Surrogate-model predictions

surrogate r2SCAN+rVV10 gives a film of TiAl3(112) [I4/mmm] on Nb5Te4(110) [I4/m] an ideal work of separation of 1.54 J/m^2. surrogate r2SCAN+rVV10 gives a film of VIr3(100) [Pm-3m] on Bi2Al4O9(010) [Pbam] (remark: this method failed a lab check: work of separation) an ideal work of separation of 1.13 J/m^2. surrogate r2SCAN+rVV10 gives a film of Pb(110) [Fm-3m] on SrZrO3(001) [Pnma] (remark: this method failed a lab check: work of separation) an ideal work of separation of 0.52 J/m^2. surrogate r2SCAN+rVV10 predicts that Li(110) on KCl(110) (rock salt structure) (remark: this method failed a lab check: a work of adhesion's change between two substrates) has an ideal work of separation of 0.43 J/m^2. surrogate r2SCAN+rVV10 gives a film of Ga2AsP(112) [P-4m2] [zincblende (110)] on Cu2GeSe3(010) [Cc] an ideal work of separation of 1.52 J/m^2. surrogate r2SCAN+rVV10 predicts that a film of Nb3Ge(110) [Pm-3n] on YIr2(110) [Fd-3m] has an ideal work of separation of 6.29 J/m^2. surrogate r2SCAN+rVV10 predicts that a film of CoSi2(110) [Fm-3m] on YH2(111) [Fm-3m] has an ideal work of separation of 2.31 J/m^2. surrogate r2SCAN+rVV10 predicts that a film of Na(110) [Im-3m] on La2O2Te(103) [I4/mmm] (remark: this method failed a lab check: work of separation) has an ideal work of separation of 0.54 J/m^2.